However they are worded, all statements below give machine-learned estimates of the named method's results, not calculations or measurements. Some random noise has been added.

For a film of Mo(110) on matlockite-type LaOCl(001) with 10.7 atoms/nm² of O at the interface (remark: this method failed a lab check: a work of adhesion's change between two substrates), we find the ML-predicted r2SCAN+rVV10 interfacial work of separation to be about 0.5 J/m².
With the ML-predicted r2SCAN functional, the segregation energy per atom (most stable interface position minus a position inside the semiconductor) for the Mo/Si(001) heterointerface hosting the C-on-Si substitution (remark: an idealized interface) works out to -0.06 eV.
Turning to an interstitial Pd atom at an interface site in the Pb/SiGe(110) stack (remark: an idealized interface), the ML-predicted r2SCAN segregation energy per dopant atom amounts to -1.7 eV.
Here the relaxed film-substrate work of separation for W(110)/rock salt-type TiC(001) with O at 13.1 atoms per nm² between film and substrate (remark: this method has passed no lab check, and failed one on pairs that react) is given by ML-predicted r2SCAN+rVV10 as about 0.5 J/m2.
Our ML-predicted r2SCAN estimate of the dopant segregation energy (best interface site relative to the semiconductor interior, negative if the interface is preferred) for interstitial Sc placed at the Hf5Ga3-on-SiGe(001) interface (remark: an idealized interface) is -2.94 eV.
In the ML-predicted r2SCAN+rVV10 description of Nb(110) deposited over B at a dose of 4.3e14 cm^-2 on Ru-ended caesium chloride-type RuSi(111) (remark: this method has passed no lab check, and failed one on pairs that react), the relaxed work of separation is 4.6 J/m2.
If ML-predicted HSE06 is used for an extra W atom between lattice sites immediately neighbouring substitutional Sn on the Ti site in anatase TiO2 (remark: all defects neutral), the resulting defect-pair binding energy is about 0.1 eV.
When TaN(001) (rock salt structure) covered first with 0.85 ML of N and then with Al3Sc(111) (remark: not checked against measurements) is treated with ML-predicted r2SCAN, the relaxed adhesion energy (work per area to split the interface, minimized over which surface keeps the impurity) is about 1.7 J/m².
For the nearest-neighbour pair of the B interstitial and a single N atom replacing Ge in Ge, the binding energy (neutral pair relative to its separate neutral parts, positive if bound) expected from ML-predicted HSE06 is about 3.9 eV.
If you need the pair binding strength (energy by which the neutral pair lies below its separate neutral constituents) for germanium with an extra vanadium atom between lattice sites sitting right next to interstitial Ni, ML-predicted HSE06 gives about 1.0 eV.
For Mg on the Ge sublattice as a nearest neighbour of a substitutional As atom in germanium (remark: all defects neutral), we find the ML-predicted HSE06 pair binding energy to be 1.80 eV.
The predicted segregation energy (final minus initial energy as the dopant leaves the semiconductor interior for the best interface site) for the B interstitial where amorphous Nb2O5 meets Si(001) (remark: an idealized interface; a learned potential made the glass), using ML-predicted r2SCAN, is -4.7 eV.
With exchange and correlation described by ML-predicted r2SCAN, the interfacial work of separation (both surfaces relaxed, impurity retained by the one that binds it more strongly) for the Rh(001)/ZrSiO4(101) (zircon structure) stack with Cl at a dose of 9.3e14 cm^-2 between the layers (remark: not checked against measurements) is 0.2 J/m2.
The dopant segregation energy (best interface site relative to the semiconductor interior, negative if the interface is preferred) for In occupying one Si site at the junction of amorphous In0.9P0.1O1.6 and Si(001) (remark: an idealized interface; a learned potential made the glass), according to ML-predicted r2SCAN, is -0.1 eV.
Within ML-predicted r2SCAN+rVV10, the relaxed work of separation (impurity left on the energetically preferred surface) for In(101) on Si2N2O(010) (sinoite structure) with 2.3 atoms/nm² of N trapped beneath the film (remark: this method failed its lab check) comes to 2.06 J/m².
